Ag2PbGeS4 in I-4 by ML-DD-r2SCANH with spin-orbit coupling => estimated band gap 2.06 eV
AlSb7As8 in No. 44 by ML-DFT-HSE06 => estimated band gap 0.14 eV
MnTi16Sn3O40 in No. 1 by ML-DFT-HSE06 => estimated band gap 3.22 eV
Au17GaTa18S36 in No. 38 by ML-DFT-HSE06 => estimated band gap 0.06 eV
TlUBr6 in No. 9 by ML-DFT-HSE06 => estimated band gap 2.70 eV
PtCu2Ir2 in No. 65 by ML-DFT-HSE06 => estimated band gap 0.00 eV
K4Be3Se5 in No. 15 by ML-DFT-HSE06 => estimated band gap 3.81 eV
SbGeO(PO4) in C2/c by ML-DFT-HSE06 => estimated band gap 4.20 eV
PtSi3O8 in No. 71 by ML-G0W0 with spin-orbit coupling => estimated band gap 4.29 eV
CuMgCdInSe4 in No. 7 by ML-DFT-HSE06 => estimated band gap 1.52 eV
CaLa2Gd2MgTi2O12 in No. 142 by ML-DFT-HSE06 => estimated band gap 4.44 eV
BeZnCuHgSe4 in No. 1 by ML-DFT-HSE06 => estimated band gap 0.00 eV
C2H8NO2P in No. 14 by ML-DFT-HSE06 => estimated band gap 7.27 eV
Sr3Cu15Ag3Te2Se10 in No. 160 by ML-G0W0 with spin-orbit coupling => estimated band gap 0.76 eV
Se14H13SO in No. 7 by ML-DFT-HSE06 => estimated band gap 1.92 eV
LiAl2TlSe4 in No. 6 by an ML model of an optimally tuned hybrid with spin-orbit coupling => estimated band gap 2.88 eV
MnFe2Ti3(AsO4)6 in No. 1 by ML-DFT-HSE06 => estimated band gap 2.29 eV
Sr3Cu2RhO9 in P-3m1 by ML-DFT-HSE06 => estimated band gap 0.00 eV
CsAlF4 in No. 63 by ML-DFT-HSE06 => estimated band gap 9.13 eV
BaTa2Si4O14 in No. 8 by ML-DD-RSH-CAM with spin-orbit coupling => estimated band gap 7.89 eV
Li3Tl3Ag2Ti2S10 in No. 5 by ML-DFT-HSE06 => estimated band gap 1.54 eV
TlGa3(BO3)4 in No. 14 by ML-GW (G0W0@r2SCAN) => estimated band gap 4.62 eV
ScHf3Se8 in No. 12 by ML-DFT-HSE06 => estimated band gap 0.00 eV
La2IrPd3Ru2O14 in No. 63 by ML-DFT-HSE06 => estimated band gap 0.16 eV
Sr2(O2)F2 in P-1 by ML-DFT-HSE06 => estimated band gap 5.32 eV
K7Au3O2 in No. 139 by ML-DFT-HSE06 => estimated band gap 1.33 eV
AgScGeS3 in No. 62 by ML-DD-r2SCANH with spin-orbit coupling => estimated band gap 1.88 eV
BaAl2As2 in No. 8 by ML-DFT-HSE06 => estimated band gap 0.77 eV
AgPd(IO3)3 in No. 2 by ML-DFT-HSE06 => estimated band gap 3.23 eV
Na4Mo3O7(O2)4·2H2O in No. 2 by ML-DFT-HSE06 => estimated band gap 4.39 eV
Ag3Tl3P2S8 in No. 1 by ML-DFT-HSE06 => estimated band gap 2.51 eV
NZP-type SrZr4(PO4)6 by ML-DFT-HSE06 => estimated band gap 6.48 eV